Output of a DFT surrogate for materials that may not exist

K0.5Ag0.5NbO3/LaScO3 on KTaO3(001) by an ML model of a dielectric-dependent hybrid + SOC (remark: this method failed a lab check) -> conduction band discontinuity ΔE_c (positive if higher in the second layer) 3.2 eV
Cu3MoO5(SeO4) (Pnma) by ML-r²SCAN -> effective mass of a hole (m*_h) 9 mₑ
GaN(0001) with a CaSi overlayer by ML-r²SCAN -> interfacial energy per unit area (γ_int) 1.0 J m⁻²
Hf3Zr3Sc2In6B2Pd14 (P4_2/mmc, tetragonal) by ML-r²SCAN -> enthalpy of formation -0.7 eV atom⁻¹
K2CaPd2O6 (C2/m) by ML-r²SCAN -> enthalpy of formation -1.4 eV atom⁻¹
Ac2Cd5In3As5Se5 (P2_1/m, monoclinic) by ML-r2SCAN+rVV10 -> effective mass of a hole (m*_h) 0.4 mₑ
Pd16Au7 intermetallic (I-43m, cubic), gold vacancy hopping, path: the easiest by ML-r2SCAN on a learned potential's paths -> E_mig 1.0 eV
amorphous silicon titanium oxide (Ti/(Si+Ti) = 0.28) by ML-r²SCAN (remark: a learned potential made the glass) -> static k value 5.9
cadmium antimonide (CdSb2) (P4_32_12, tetragonal), Vac(Sb) center by ML-DD-RSH-CAM (remark: further charges may be stable) -> (+/0) defect level above the top of the valence band 0.5 eV
cadmium bismuth iron sulfide (Cd2BiFeS5) (Pnma, orthorhombic) by ML-r2SCANh -> predicted VBM–CBM gap 2.0 eV
amorphous Al–As–Te (29 at.% Al, 24 at.% As and 47 at.% Te) by ML-r2SCAN+rVV10 (remark: a learned potential made the glass) -> Young's modulus (Y) 30 GPa
crystalline MoAlN2 deposited on amorphous ZrO2 by ML-r²SCAN (remark: a learned potential made the glass; this method failed a lab check) -> WF_eff 3.7 eV
Ba(OH)2 (P-3m1, trigonal), (0001) surface by ML-r2SCAN+U+rVV10 -> E_surf 0.2 J m⁻²
copper manganese tin selenide (Cu2MnSnSe4) (I-4, tetragonal), Cu(Mn) center by ML-HSE06 (remark: further charges may be stable) -> (0/-) defect level above the top of the valence band 0.3 eV
KNa4LiAlAs3 (P-1, triclinic), (01-3) surface by ML-r²SCAN -> E_surf 0.4 J m⁻²
RhPt7Cu4 intermetallic (Im-3, cubic) by ML-r²SCAN -> shear modulus G 74 GPa
As (R-3m), dilute Pt solute by ML-r2SCAN+rVV10 -> solution energy relative to the elemental solute 0.0 eV
K2Rb4Na6Be3As6 (C2, monoclinic), temperature: 300 by ML-r²SCAN -> Tr(κ_L)/3 of the isotopically pure material at room temperature (BTE, r2SCAN functional) 0.7 W/m·K
K4Mg2TiNiAs4 (I222) by ML-r2SCAN+rVV10 -> Tr(κ_L)/3 of the isotopically pure material at room temperature (BTE, r2SCAN functional) 2.0 W/m·K
MgPt2In4 intermetallic (R-3m, rhombohedral), pair of Pt_In and In_Pt antisite defects, charge: 0 by ML-r²SCAN -> site-exchange energy for two neighboring atoms 2.0 eV
amorphous In43Te28Se29 by ML-r²SCAN (remark: a learned potential made the glass) -> static k value 19
rubidium chromium oxide (RbCr3O8) (Pnma, orthorhombic) by ML-r2SCAN+U -> electron effective mass m* 9 mₑ
lithium niobium oxide (LiNb3O8) (Pmmn, orthorhombic) by ML-r²SCAN -> effective mass of a hole (m*_h) 4 mₑ
NaLaP2O7 (P2/c), Na and La on each other's sites, charge: 0 by ML-r²SCAN -> site-exchange energy for two neighboring atoms 1.3 eV
calcium magnesium indium nitride (CaMg5InN5) (P-3m1, trigonal) by ML-r2SCAN, quasi-harmonic to first order -> mean linear thermal expansion coefficient at room temperature from r2SCAN 10 10⁻⁶/K
MgAl4 intermetallic (I4/m, tetragonal) by ML-r²SCAN -> enthalpy of formation 0.0 eV atom⁻¹
MgInAsTe (Pmn2_1, orthorhombic), (010) surface by ML-r²SCAN -> E_surf 0.4 J m⁻²
Nb2O5(100)–Ir(111) interface by ML-r2SCAN+rVV10 (remark: this method failed a lab check) -> ideal work of separation 1.2 J m⁻²
TiAs2O7 (C2/c, monoclinic), Al(Ti) center by ML-HSE06 (remark: further charges may be stable) -> (0/-) defect level above the top of the valence band 0.8 eV
platinum silicide (PtSi) (Pnma, orthorhombic), (210) surface by ML-BEEF-vdW, on RPBE's structures -> BEEF-vdW chlorine adsorption energy E_ads -1.2 eV
half-Heusler ZrRuTe by ML-r²SCAN -> incompressibility 152 GPa
Ba2BeAs3F21 (Pa-3, cubic), at a temperature of 300 K by ML-r²SCAN -> isotopically pure lattice thermal conductivity 0.7 W/m·K